ML-r²SCAN with spin–orbit coupling gives CaZrF₆ in Fm-3m a valence spin splitting of 0.00 meV.